{"formula": "In2BaO4", "sg": "No. 11", "case": "Sn_In defect", "xc": "ML-DFT-HSE06", "remark": "further charges may be stable", "transition level above valence band (+1/0) [eV]": 3.8}
{"formula": "Ba3Te2O9", "sg": "P63/mmc", "case": "F on Te's site", "xc": "ML-DFT-HSE06", "remark": "further charges may be stable", "transition level above valence band (+1/0) [eV]": 1.3}
{"formula": "ZnSe", "sg": "No. 216", "case": "Er_Zn defect", "xc": "ML-r2SCAN with HSE06 band edges", "remark": "further charges may be stable; 4f levels left out", "transition level above valence band (+1/0) [eV]": 2.4}
{"formula": "PuS3", "sg": "No. 11", "case": "N_S defect", "xc": "ML-r2SCAN+rVV10 with HSE06 band edges", "remark": "further charges may be stable", "transition level above valence band (+1/0) [eV]": 0.3}
{"formula": "TiBa2S4", "sg": "No. 62", "case": "F_S defect", "xc": "ML-DFT-HSE06", "remark": "further charges may be stable", "transition level above valence band (+1/0) [eV]": 2.4}
{"formula": "NbYO4", "sg": "No. 13", "case": "Nb_i defect", "xc": "ML-DFT-HSE06", "remark": "further charges may be stable", "transition level above valence band (+1/0) [eV]": 3.9}
{"formula": "SiC", "sg": "No. 186", "case": "S_C defect", "xc": "ML-DFT-r2SCAN", "remark": "further charges may be stable", "transition level above valence band (+1/0) [eV]": 2.6}
{"formula": "MgTe", "sg": "No. 194", "case": "F_Te defect", "xc": "ML-DD-RSH-CAM", "remark": "further charges may be stable", "transition level above valence band (+1/0) [eV]": 1.7}
{"formula": "Sn3SiO8", "sg": "No. 71", "case": "Si_Sn defect", "xc": "ML-DD-RSH-CAM", "remark": "further charges may be stable", "transition level above valence band (+1/0) [eV]": 1.5}
{"formula": "Ag5LuBa2S6", "sg": "No. 12", "case": "H_i defect", "xc": "ML-r2SCAN with HSE06 band edges", "remark": "further charges may be stable", "transition level above valence band (+1/0) [eV]": 1.4}
{"formula": "Ti2RuO7", "sg": "P21/c", "case": "F on O's site", "xc": "ML-DD-RSH-CAM", "remark": "further charges may be stable", "transition level above valence band (+1/0) [eV]": 1.3}
{"formula": "TiO2", "sg": "No. 136", "case": "H_i defect", "xc": "ML-r2SCAN with HSE06 band edges", "remark": "further charges may be stable", "transition level above valence band (+1/0) [eV]": 3.2}
{"formula": "Ca2P2S6", "sg": "No. 14", "case": "N_S defect", "xc": "ML-DFT-HSE06", "remark": "further charges may be stable", "transition level above valence band (+1/0) [eV]": 0.8}
{"formula": "Y2C3N6", "sg": "No. 167", "case": "Zr_Y defect", "xc": "ML-DFT-HSE06", "remark": "further charges may be stable", "transition level above valence band (+1/0) [eV]": 3.9}
{"formula": "ZnO", "sg": "No. 216", "case": "C_O defect", "xc": "ML-DD-RSH-CAM", "remark": "further charges may be stable", "transition level above valence band (+1/0) [eV]": 2.2}
{"formula": "Rh2CoSe4", "sg": "No. 227", "case": "I_Se defect", "xc": "ML-r2SCAN with HSE06 band edges", "remark": "further charges may be stable", "transition level above valence band (+1/0) [eV]": 1.1}
{"formula": "MgGeN2", "sg": "No. 25", "case": "La_Mg defect", "xc": "ML-r2SCAN with HSE06 band edges", "remark": "further charges may be stable", "transition level above valence band (+1/0) [eV]": 3.1}
{"formula": "BaLaAuTeSe2", "sg": "Cmcm", "case": "Sc on La's site", "xc": "ML-DFT-HSE06", "remark": "further charges may be stable", "transition level above valence band (+1/0) [eV]": 0.0}
{"formula": "CuRbTeS3", "sg": "No. 14", "case": "Ba_Rb defect", "xc": "ML-r2SCAN with HSE06 band edges", "remark": "further charges may be stable", "transition level above valence band (+1/0) [eV]": 1.6}
{"formula": "Sr7ZrB6O18", "sg": "No. 148", "case": "Vac_O defect", "xc": "ML-r2SCAN with HSE06 band edges", "remark": "further charges may be stable", "transition level above valence band (+1/0) [eV]": 3.5}
{"formula": "Zr2Ba5N6", "sg": "No. 2", "case": "As_N defect", "xc": "ML-DFT-HSE06", "remark": "further charges may be stable", "transition level above valence band (+1/0) [eV]": 0.5}
{"formula": "SnHgAg2S4", "sg": "No. 121", "case": "Vac_Ag defect", "xc": "ML-r2SCAN with HSE06 band edges", "remark": "further charges may be stable", "transition level above valence band (+1/0) [eV]": 0.1}
{"formula": "Zn2Si2SbAs3", "sg": "No. 5", "case": "Al_Zn defect", "xc": "ML-DFT-HSE06", "remark": "further charges may be stable", "transition level above valence band (+1/0) [eV]": 1.4}
{"formula": "Cu6Zn3Sn3Se4S8", "sg": "Cm", "case": "Sb on Sn's site", "xc": "ML-DFT-HSE06", "remark": "further charges may be stable", "transition level above valence band (+1/0) [eV]": 0.5}
{"formula": "CaIn2GeAs4", "sg": "I-42m", "case": "Y on Ca's site", "xc": "ML-r2SCAN+rVV10 with HSE06 band edges", "remark": "further charges may be stable", "transition level above valence band (+1/0) [eV]": 0.8}
{"formula": "AlScZn2S5", "sg": "No. 160", "case": "Mg_Al defect", "xc": "ML-r2SCAN with HSE06 band edges", "remark": "further charges may be stable", "transition level above valence band (+1/0) [eV]": 0.1}
{"formula": "CuGePS", "sg": "No. 160", "case": "Nb_Ge defect", "xc": "ML-r2SCAN with HSE06 band edges", "remark": "further charges may be stable", "transition level above valence band (+1/0) [eV]": 0.2}
{"formula": "Mg2Ge2As3N", "sg": "No. 5", "case": "Vac_Mg defect", "xc": "ML-DFT-HSE06", "remark": "further charges may be stable", "transition level above valence band (+1/0) [eV]": 0.3}
{"formula": "ZnGeAsP", "sg": "No. 9", "case": "Al_Zn defect", "xc": "ML-r2SCAN with HSE06 band edges", "remark": "further charges may be stable", "transition level above valence band (+1/0) [eV]": 1.6}
{"formula": "W2La2O9", "sg": "No. 14", "case": "H_i defect", "xc": "ML-r2SCAN with HSE06 band edges", "remark": "further charges may be stable", "transition level above valence band (+1/0) [eV]": 3.8}
{"formula": "Dy2Sn2O7", "sg": "Fd-3m", "case": "O vacancy", "xc": "ML-DD-RSH-CAM", "remark": "further charges may be stable; 4f levels left out", "transition level above valence band (+1/0) [eV]": 4.0}
{"formula": "Sc3O4Br", "sg": "No. 63", "case": "Br_O defect", "xc": "ML-r2SCAN with HSE06 band edges", "remark": "further charges may be stable", "transition level above valence band (+1/0) [eV]": 4.7}